{"compound": "Cs3TlNb2S8", "space_group": "P-3m1, No. 164", "method": "ML-r²SCAN", "r²SCAN bandgap excluding SOC [eV]": 1.45}
{"compound": "RbBa2TaO5", "space_group": "Immm, No. 71", "method": "ML-r²SCAN shifted to the HSE06 gap", "direct absorption coefficient at 589 nm [per μm]": 0.0}